# Approximate values from a learned model for possibly hypothetical materials (not first-principles results)

crystal  symmetry  system  theory  remark  result
Mn15O16  I41/amd  at 300 K  ML-r2SCAN+U  -  lattice thermal conductivity including grain-boundary scattering (100 nm grains) 4.9 W/m·K
Sr6Ho2Ni2W3O18  Immm  -  ML-r2SCAN+U  -  bulk modulus −V(∂P/∂V) 150 GPa
Au6Ag  Immm  -  ML-r²SCAN  -  interband part of Im ε(ω) at a photon energy of 0.75 eV 13.0
tetragonal Sr2ScPt3Ga4  P-4m2  -  ML-r²SCAN  -  average volume per atom 20.7 Å³ per atom
monoclinic In2Au5Ga5  C2/m  -  ML-r²SCAN  -  interband part of Im ε(ω) at a photon energy of 1 eV 59
triclinic Ba3SF5  P-1  -  ML-r2SCAN+U  -  bulk modulus −V(∂P/∂V) 45 GPa
trigonal Fe7GaSn4  P-3m1  -  ML-r²SCAN  -  real relative permittivity (n² − k²) at 633 nm -1.5
tetragonal La2Au3GaGe4  P-4m2  -  ML-r²SCAN  -  T_lum (film thickness 10 nm) 19.8 %
Ba6Zn4In3Co8Ir9  P-4m2  -  ML-r²SCAN  -  bulk modulus −V(∂P/∂V) 79 GPa
cubic YTi2  Fd-3m  -  ML-r²SCAN  -  ratio of absorption cross-section to particle volume for a small sphere suspended in water at wavelengths of 400 to 700 nm 15.0 μm²/μm³
hexagonal AlTi4N3(0001) on an orthorhombic Ag2BaSnSe4(100) substrate  -  -  ML-r2SCAN+rVV10  -  interface dipole Δ 0.05 eV
monoclinic Be2CoSi3Ge4P7  P2_1  -  ML-r2SCAN+rVV10  -  cohesive energy Ec 4.25 eV/atom
trigonal Sr3Ga4O9  P-31c  -  ML-r2SCAN+rVV10  -  average volume per atom 14.2 Å³ per atom
monoclinic Ni5Zn3Ca2  C2/m  -  ML-r²SCAN  -  ferromagnetic stabilization energy relative to the lowest competing magnetic order 1 meV per magnetic atom
Sr6Si9Sb3Pd8Pt4  Immm  -  ML-r²SCAN  -  average volume per atom 20.0 Å³ per atom
monoclinic Ce4O4Se3  C2/m  -  ML-r²SCAN  -  density of states at the Fermi energy 0.97 per eV per atom
cubic AgBr(100) on a tetragonal Cu2ZnSiTe4(001) substrate  -  -  ML-r2SCAN+rVV10  -  interface dipole Δ 0.43 eV
rhombohedral SrBiSbO6  R-3m  at 300 K  ML-r²SCAN  -  lattice thermal conductivity including grain-boundary scattering (100 nm grains) 4.5 W/m·K
monoclinic Rb9Al3Cd2Te17  C2/m  -  ML-r2SCAN+rVV10  -  universal elastic anisotropy index 0.52
triclinic WB6  P-1  -  ML-r²SCAN  -  binding energy per atom relative to free atoms (SOC included) 6.54 eV/atom
AlTa(PO4)2(SeO4)  Cc  -  ML-r2SCAN + SOC  -  spin-splitting strength α in the conduction band 0.0886 eV Å
monoclinic Na3AlSiBSe6  P2_1/c  -  ML-r²SCAN  -  elastic stiffness C12 16 GPa
non-crystalline HfO2-Bi2O3 (molar ratio 96.4:3.6)  -  -  ML-r2SCAN with HSE06's shift  a learned potential made the glass; this method failed a lab check  real part of the refractive index at 633 nm 2.126
La3Al2Ge4  C2/m  -  ML-r²SCAN  -  T_lum (film thickness 10 nm) 28.2 %